A fitted model's guesses.

We ran ML-r2SCAN meta-GGA on orthorhombic CaPd₄Zr (Cmmm) and found that its longitudinal sound velocity v_L is 4.48 km/s.
We ran ML-r²SCAN+rVV10 on cubic Al₂CuLiS₄ (F-43m) and found that its longitudinal sound velocity v_L is 6.88 km/s.
We ran ML-r2SCAN meta-GGA on orthorhombic ZrAs₂ (zirconium diarsenide) (Pnma) and found that its longitudinal sound velocity v_L is 5.58 km/s.
We ran ML-r2SCAN meta-GGA on Er2Mn8FeCo3Pt7 (Immm) and found that its longitudinal sound velocity v_L is 4.45 km/s.
We ran ML-r2SCAN meta-GGA on tetragonal B₂CPt₂Sm (I4/mcm) and found that its longitudinal sound velocity v_L is 5.15 km/s.
We ran ML-r²SCAN+rVV10 on monoclinic S₃Sr₂Tl₂ (C2/c) and found that its longitudinal sound velocity v_L is 3.30 km/s.
We ran ML-r2SCAN meta-GGA on rhombohedral Co₃NiPt₄Th (R-3m) and found that its longitudinal sound velocity v_L is 4.33 km/s.
We ran ML-r2SCAN meta-GGA on Sc6IrPt2 (P-62m) and found that its longitudinal sound velocity v_L is 4.10 km/s.
We ran ML-r2SCAN meta-GGA on tetragonal Ba₃MnNi₁₂Ta₂Zn₆ (P4/mmm) and found that its longitudinal sound velocity v_L is 3.88 km/s.
When tetragonal CuGeIrY₂ (P4/mmm) is calculated with ML-r2SCAN meta-GGA, the longitudinal sound velocity v_L is 4.43 km/s.
When La2AsCu3Ge4 (Cm) is calculated with ML-r2SCAN meta-GGA, the longitudinal sound velocity v_L is 4.60 km/s.
When tetragonal Ag₂Al₂NbPd₂Ti (P-4m2) is calculated with ML-r2SCAN meta-GGA, the longitudinal sound velocity v_L is 4.93 km/s.
We ran ML-r2SCAN meta-GGA on Pr2WO6 (I41/acd) and found that its longitudinal sound velocity v_L is 5.20 km/s.
We ran ML-r2SCAN meta-GGA on rhombohedral GaNaO₄Po (R-3) and found that its longitudinal sound velocity v_L is 4.05 km/s.
We ran ML-r2SCAN meta-GGA on Al2TaNb3 (P-1) and found that its longitudinal sound velocity v_L is 5.53 km/s.
When orthorhombic AlMgSn (Pnma) is calculated with ML-r2SCAN meta-GGA, the longitudinal sound velocity v_L is 4.20 km/s.
We ran ML-r2SCAN meta-GGA on tetragonal Al₆AuSr (P4/mmm) and found that its longitudinal sound velocity v_L is 5.46 km/s.
When orthorhombic Ga₃InRhSc₁₁ (Pmm2) is calculated with ML-r2SCAN meta-GGA, the longitudinal sound velocity v_L is 5.33 km/s.
We ran ML-r2SCAN meta-GGA on tetragonal AgRuSn₄ (I4/mcm) and found that its longitudinal sound velocity v_L is 4.04 km/s.
We ran ML-r2SCAN meta-GGA on tetragonal LaMg₄Zr₅ (P4/mmm) and found that its longitudinal sound velocity v_L is 4.65 km/s.
When MgZn6Re14Ir7 (R3m) is calculated with ML-r2SCAN meta-GGA, the longitudinal sound velocity v_L is 4.94 km/s.
We ran ML-r2SCAN meta-GGA on tetragonal AlMg₂Mn₂NiPt₆ (I4/m) and found that its longitudinal sound velocity v_L is 4.50 km/s.
We ran ML-r2SCAN meta-GGA on tetragonal In₅PtZr₄ (P4/mmm) and found that its longitudinal sound velocity v_L is 4.44 km/s.
We ran ML-r²SCAN+U on triclinic CrNp₂O₇ (P1) and found that its longitudinal sound velocity v_L is 4.96 km/s.